| Crystal | Symmetry | System | Functional | Remark | Result |
|---|---|---|---|---|---|
| YInS3 | P-4n2 | - | ML-r2SCAN+rVV10 | - | hole eff. mass 1.43 m₀ |
| α-Pa (101)/cubic Li₃Sb (111) stack | - | - | ML-r2SCAN+rVV10 with HSE06 band edges | this method failed a lab check | n-type barrier height 0.20 eV |
| AlCuTe₄Zn₂ | I4̄2m | Si replacing Al | ML-HSE06 | further charges may be stable | transition level ε(+/0) measured from the VBM 1.43 eV |
| monolayer ZrS2 on Td-WTe2 | - | - | ML-r2SCAN+rVV10 with HSE06 band edges | this method failed a lab check | n-type barrier height 0.26 eV |
| FeSSn₄Te₄ | I4̄ | - | ML-HSE06, on the structure from r2SCAN+rVV10 | - | high-frequency relative permittivity 15.5 |
| PbCr2SeO8 | Cmmm | - | ML-r2SCAN+U | - | hole eff. mass 4.7 m₀ |
| Ba₂C₃MoY | Cm | - | ML-r²SCAN | - | Drude plasma frequency 2.11 eV |
| As2S3 | C2/m | As and S on each other's sites, charge: 0 | ML-r2SCAN+rVV10 | - | E_f (close antisite pair) 1.76 eV |
| Cl₁₀Nb₂OTe₄ | P1̄ | - | ML-r2SCAN+rVV10 | - | conduction-band effective mass 2.27 m₀ |
| Be₂In₃Mn₂Rh₅Se₁₆ | P2 | (001) surface | ML-r²SCAN | - | ionization potential 5.45 eV |
| F₆GeRb₂ | Immm | (114) surface, from the bulk band edges | ML-HSE06 | - | ionization potential 10.01 eV |
| cubic MgAg (110)/rock-salt MgO (100) stack | - | - | ML-r2SCAN+rVV10 with HSE06 band edges | this method failed a lab check | n-type barrier height 3.07 eV |
| OOs₃Si | Cmcm | - | ML-r2SCAN+rVV10 | - | predicted band-gap energy 0.00 eV |
| CrO₆RbU | P2₁/c | - | ML-r2SCAN+U | without LO-TO splitting | ω_max(Γ) 972 cm^-1 |
| BaLaSc | Pnma | - | ML-r²SCAN | without LO-TO splitting | ω_max(Γ) 165 cm^-1 |
| NiTe | P6₃/mmc | (112̄0) surface | ML-r²SCAN | - | γ_surf 0.47 J m-2 |
| CsBaNbS4 | P21/m | - | ML-r²SCAN | - | predicted band-gap energy 2.69 eV |
| Ge6CrCo | Pm-3 | - | ML-r²SCAN | - | Drude plasma frequency 2.38 eV |
| TbNdCo3As5 | R-3 | - | ML-r²SCAN | - | Drude plasma frequency 2.67 eV |
| glassy cobalt-nickel-chromium (85 at.% Co, 12 at.% Ni and 3 at.% Cr) | - | - | ML-r²SCAN | a learned potential made the glass; the modulus is about 15% above a fully relaxed glass's | tensile modulus 156 GPa |
| Si₀.₈₉₉C₀.₁₀₁:H glass (21 at.% H, ρ = 2.402 g/cm³) | - | - | ML-r2SCAN+rVV10 | a learned potential made the glass | formation energy per atom (E_form) 0.24 eV/atom |
| La4SiSn3BiSe7 | Pnma | - | ML-r2SCAN+rVV10 | - | heat of formation -1.44 eV/atom |
| Li₂P₃ | C2/m | Se replacing P | ML-HSE06 | further charges may be stable | transition level ε(+/0) measured from the VBM 0.94 eV |
| GeO₄Zr | I4₁/amd | Ge vacancy | ML-r2SCAN with HSE06 band edges | further charges may be stable | transition level ε(+/0) measured from the VBM 2.19 eV |